Calculated results with some random noise added

At the approximate HSE level, the hydrogen–hydrogen complex (Hᵢ–Hᵢ) in cubic ZnS shows a pair binding energy (energy cost of separating the pair) for Fermi energy at the conduction band edge of 0.15 eV. At the approximate HSE level, Zr on Ga's site next to Zr on Ga's site in beta-Ga2O3 in C2/m shows a pair binding energy (energy cost of separating the pair) for neutral pair from neutral constituents of -0.39 eV. At the approximate HSE level, nitrogen at an interstitial site (Nᵢ) in 4H-SiC (remark: N_i can rearrange into a lower defect) shows a (+1/0) CTL above the VBM of 0.97 eV. According to approximate HSE, the tantalum–magnesium complex (TaHf–MgHf) in ordered Hf₀.₅Zr₀.₅O₂ in Pc (chemically ordered alloy) (remark: the host may rearrange around Mg_Hf–Ta_Hf(+2); the host may rearrange around Mg_Hf(+1); a lower state of Mg_Hf(+1) may be missing) has a pair binding energy (energy cost of separating the pair) for Fermi level at the host's own trapped hole's level of -0.15 eV. According to approximate r²SCAN, sulfur interstitial migration in α-quartz GeO₂ (charge state +2) has a three-dimensional migration energy of 1.13 eV. According to approximate HSE, the titanium–carbon complex (TiSi–CN) in beta-Si₃N₄ in P6₃/m has a pair binding energy (energy cost of separating the pair) for C_N (q = -1) + Ti_Si (q = 0) -> (C_N-Ti_Si) (q = -1) of 0.36 eV. According to approximate HSE, the magnesium–beryllium complex (MgAl–BeAl) in wurtzite AlN in P6₃mc has a pair binding energy (energy cost of separating the pair) for Be_Al (q = -1) + Mg_Al (q = -1) -> (Be_Al-Mg_Al) (q = -2) of -0.54 eV. According to approximate HSE, the vacancy–aluminum complex (VSe–AlZn) in zinc-blende ZnSe in F4̄3m has a pair binding energy (energy cost of separating the pair) for Al_Zn (q = +1) + Va_Se (q = 0) -> (Al_Zn-Va_Se) (q = +1) of 0.18 eV. According to approximate HSE, the tin–tin complex (SnGa–SnGa) in wurtzite GaN in P6₃mc has a (+2/+1) CTL above the VBM of 3.26 eV. At the approximate HSE level, the hydrogen–arsenic complex (Hᵢ–As_C) in cubic diamond (C) (remark: As_C–H_i(+2) is lower with its parts further apart) shows a pair binding energy (energy cost of separating the pair) for As_C (q = +1) + Hᵢ (q = +1) -> (As_C-Hᵢ) (q = +2) of -1.4 eV. At the approximate HSE level, oxygen-vacancy-assisted migration of oxygen-site fluorine in rhombohedral LiTaO₃ (charge state +3) (remark: The guest and the vacancy have formal charges of one sign, so they may repel, and be kept together only by the definition) shows a three-dimensional migration energy of 1.26 eV. According to approximate HSE, Ga on Si's site next to interstitial F in zinc-blende SiGe in F-43m (an ordered alloy) (remark: Ga_Si–F_i(0) can rearrange into a lower defect; Ga_Si–F_i can rearrange into a lower defect) has a (0/−2) CTL above the VBM of 1.54 eV. According to approximate HSE, the titanium–scandium complex (TiHf–ScHf) in m-HfO₂ has a pair binding energy (energy cost of separating the pair) for Sc_Hf (q = 0) + Ti_Hf (q = 0) -> (Sc_Hf-Ti_Hf) (q = 0) of -0.11 eV. At the approximate HSE level, the strontium–niobium complex (SrZr–NbZr) in m-ZrO₂ (remark: the host may rearrange around Nb_Zr–Sr_Zr(+2); a lower state of Nb_Zr–Sr_Zr(+2) may be missing; the host may rearrange around Sr_Zr(0)) shows a pair binding energy (energy cost of separating the pair) for Nb_Zr (q = +1) + Sr_Zr (q = 0) + h⁺ -> (Nb_Zr-Sr_Zr) (q = +2) of 0.75 eV. According to approximate HSE, C on B's site next to C on N's site in h-BN in P63/mmc has a pair binding energy (energy cost of separating the pair) for C_B (q = +1) + C_N (q = -1) -> (C_B-C_N) (q = 0) of 2.91 eV. At the approximate HSE level, the hydrogen–hydrogen complex (Hᵢ–Hᵢ) in zircon-type HfSiO₄ shows a (0/−2) CTL below the CBM of 2.29 eV. According to approximate r²SCAN, phosphorus interstitial migration in zinc-blende GaAs (charge state -1) has a three-dimensional migration energy of 1.06 eV. According to approximate HSE, the vacancy–magnesium complex (VGa–MgGa) in zinc-blende GaP (remark: Mg_Ga–v_Ga can rearrange into a lower defect; v_Ga can rearrange into a lower defect) has a pair binding energy (energy cost of separating the pair) for Mg_Ga (q = -1) + Va_Ga (q = -3) -> (Mg_Ga-Va_Ga) (q = -4) of -1.12 eV. According to approximate HSE, the carbon–platinum complex (Cᵢ–Pt_Si) in diamond cubic Si in Fd3̄m (remark: Pt_Si–C_i(0) can rearrange into a lower defect; the host may rearrange around Pt_Si–C_i(0); Pt_Si–C_i can rearrange into a lower defect) has a (0/−1) CTL above the VBM of 0.78 eV. At the approximate HSE level, the chlorine–calcium complex (ClO–CaAl) in α-Al₂O₃ shows a pair binding energy (energy cost of separating the pair) for Ca_Al (q = -1) + Cl_O (q = +1) -> (Ca_Al-Cl_O) (q = 0) of 0.76 eV. According to approximate r²SCAN, argon interstitial migration in zinc-blende CdTe (charge state 0) has a three-dimensional migration energy of 1.05 eV. According to approximate HSE, the oxygen–oxygen complex (Oᵢ–Oᵢ) in α-quartz SiO₂ in P3₂21 (remark: O_i–O_i(-3) is lower with its parts further apart; O_i–O_i(-3) may not be converged) has a (−2/−3) CTL below the CBM of 0.85 eV. According to approximate HSE, the silicon–nitrogen complex (SiIn–NP) in ZB InP has a pair binding energy (energy cost of separating the pair) for Fermi energy at the valence band edge of -0.03 eV. At the approximate HSE level, gold interstitial migration in anatase TiO₂ (charge state +1) shows a three-dimensional migration energy of 0.89 eV.